Approximate values: calculated results with some random noise added.

In this work, the highest transition state energy for dopant hopping for vacancy-assisted diffusion of substitutional germanium on silicon sites in silicon carbide (F-43m, 3C, charge state 0, unpaired electrons: 2) at the approximate r2SCAN meta-GGA level is 4.1 eV.
For Ga migration by the vacancy mechanism in SiC (F-43m, 3C, on Si's site, paired with a vacancy of Si, charge -2, unpaired electrons: 3) (remark: The lowest form has the vacancy as far from the guest as the definition allows, so they may repel, and be kept together only by the definition; If the spin changes on the way, to 1 unpaired electrons, the barrier in r2SCAN could be as low as 3.69 eV; If the spin changes on the way, to 1 unpaired electrons, the barrier in HSE06 could be as low as 3.60 eV), approximate HSE06 hybrid DFT gives the highest transition state energy for dopant hopping as 2.60 eV.
Modelling vacancy-assisted diffusion of substitutional chlorine on oxygen sites in beryllium oxide (P63mc, wurtzite, charge state +1) (remark: At the highest saddle the closed shell isn't the lowest electronic state) with approximate r2SCAN meta-GGA, one finds that the highest transition state energy for dopant hopping is about 4.66 eV.
With the approximate HSE06 hybrid DFT functional, the highest transition state energy for dopant hopping for vacancy-assisted diffusion of substitutional zinc on indium sites in indium(III) oxide (Ia-3, bixbyite, charge state -4) (remark: The guest and the vacancy have formal charges of one sign, so they may repel, and be kept together only by the definition) works out to 1.5 eV.
